{"formula": "PIrO3F8", "sg": "P4/m, tetragonal", "xc": "ML-r2SCAN+rVV10", "shear modulus [GPa]": 10}
{"formula": "TiS3 monolayer/Ru(11-20)", "xc": "ML-r2SCAN+rVV10", "unrelaxed work of separation [J/m²]": 5.1}
{"formula": "CsPbVSe4", "sg": "P21/c, monoclinic", "case": "Al replacing Pb", "xc": "ML-r2SCAN+rVV10 with HSE06 band edges", "remark": "further charges may be stable", "transition level above valence band (0/-1) [eV]": 1.8}
{"formula": "(010) BaCoP2O7 surface", "sg": "P-1, triclinic", "case": "from the bulk band edges", "xc": "ML-r2SCAN+U", "ionization energy [eV]": 6.5}
{"formula": "Sb(0001)/Ta2O5(110) stack", "xc": "ML-r2SCAN+rVV10 with HSE06 band edges", "electron barrier [eV]": 2.4}
{"formula": "SrIn2S2", "sg": "I41/amd, tetragonal", "xc": "ML-r2SCAN+rVV10", "predicted band gap [eV]": 1.0}
{"formula": "ZrSe2 monolayer/Zr(10-10)", "xc": "ML-r2SCAN+rVV10 with HSE06 band edges", "remark": "this method failed a lab check", "electron barrier [eV]": 0.4}
{"formula": "amorphous Si27.3Hf6O66.7", "xc": "ML-r2SCAN+rVV10", "remark": "a learned potential made the glass", "formation energy [eV/atom]": -3.1}
{"formula": "Ag", "sg": "Fm-3m, cubic", "case": "single germanium impurity atom", "xc": "ML-r2SCAN meta-GGA", "heat of solution from its element [eV]": 0.5}
{"formula": "Ir2SnMg", "sg": "P4/mmm, tetragonal", "xc": "ML-r2SCAN meta-GGA", "plasma frequency [eV]": 5.2}
{"formula": "CaMg3Ge4O12", "sg": "C2", "case": "at 300 K", "xc": "ML-r2SCAN meta-GGA", "isotopically pure lattice thermal conductivity [W/(m K)]": 5}
{"formula": "Mg5O8", "sg": "C2/m", "case": "(11-1) surface", "xc": "ML-RPBE", "adsorption energy of H by RPBE [eV]": -0.2}
{"formula": "CdMgSe2", "sg": "P3m1, trigonal", "xc": "ML-r2SCAN+rVV10", "electron effective mass [electron masses]": 0.17}
{"formula": "Mg2ScMoO6", "sg": "P1, triclinic", "xc": "ML-r2SCAN+U and HSE06", "static dielectric constant": 20}
{"formula": "LaMnN3", "sg": "P-1, triclinic", "case": "N vacancy", "xc": "ML-HSE06 hybrid DFT", "remark": "further charges may be stable", "transition level above valence band (0/-1) [eV]": 1.2}
{"formula": "P63/mmc Mg(10-10) on Cmc21 BaZnF4(010)", "xc": "ML-r2SCAN+rVV10 with HSE06 band edges", "remark": "this method failed a lab check", "electron barrier [eV]": 0.5}
{"formula": "V3W", "sg": "Fm-3m", "case": "(331) surface", "xc": "ML-r2SCAN meta-GGA", "surface energy [J/m²]": 3.0}
{"formula": "Rb2CaSn2S4", "sg": "P4/mcc, tetragonal", "xc": "ML-r2SCAN+rVV10", "hole mass [m_e]": 0.6}
{"formula": "Ga(010)/Li2O(111) stack", "xc": "ML-r2SCAN+rVV10", "remark": "this method failed a lab check", "work of separation [J/m²]": 0.4}
{"formula": "W(110) on La2O3(0001) (A-type sesquioxide structure)", "xc": "ML-r2SCAN+rVV10 with HSE06 band edges", "electron barrier [eV]": 1.4}
{"formula": "ScAlCuI8", "sg": "Cm, monoclinic", "xc": "ML-r2SCAN+rVV10", "hole mass [m_e]": 2.1}
{"formula": "(10-17) TlH3 surface", "sg": "R-3, rhombohedral", "xc": "ML-r2SCAN+rVV10", "surface energy [J/m²]": 0.2}
{"formula": "CaPt2P3", "sg": "P21/c, monoclinic", "case": "P vacancy, in the growth that favours it most", "xc": "ML-r2SCAN with HSE06 band edges", "remark": "further charges may be stable", "formation energy with Fermi level in mid gap [eV]": 2.0}
{"formula": "MgTi3C2N2", "sg": "P4/mmm", "xc": "ML-r2SCAN meta-GGA", "shear modulus [GPa]": 193}
{"formula": "(321) KHgO surface", "sg": "I4/mmm, tetragonal", "xc": "ML-r2SCAN meta-GGA", "ionization energy [eV]": 3.9}
{"formula": "ScMg14Ag", "sg": "P4/mmm, tetragonal", "xc": "ML-r2SCAN meta-GGA", "shear modulus [GPa]": 20}
{"formula": "La2CuZnAs2O2", "sg": "P-4m2, tetragonal", "xc": "ML-HSE06 hybrid DFT", "predicted band gap [eV]": 0.0}
{"formula": "(01-14) TmCd3Ni7Rh6 surface", "sg": "P-3m1, trigonal", "xc": "ML-r2SCAN meta-GGA", "surface energy [J/m²]": 1.7}
{"formula": "AlGa7N8", "sg": "Cm, monoclinic", "case": "O replacing N", "xc": "ML-HSE06 hybrid DFT", "remark": "further charges may be stable", "transition level above valence band (+1/0) [eV]": 3.5}
{"formula": "Zn2SiTe4", "sg": "I-4, tetragonal", "case": "temperature: 300", "xc": "ML-r2SCAN meta-GGA", "mean lattice thermal conductivity with one isotope of each element at 300 K by the Boltzmann equation in r2SCAN [W/(m K)]": 5}
{"formula": "AgMgPS3", "sg": "Cc, monoclinic", "case": "neutral S vacancy, S-rich", "xc": "ML-r2SCAN meta-GGA", "formation energy [eV]": 1.9}
{"formula": "(100) RhIrSn4 surface", "sg": "P4/mmm, tetragonal", "xc": "ML-r2SCAN meta-GGA", "surface energy [J/m²]": 1.0}